Surrogate-model predictions

1. HfO2 (space group Pca21), Si replacing an O atom next to Sr on the Hf site: ML-estimated HSE06 binding energy (positive if they attract) (between neutral defects) 5.07 eV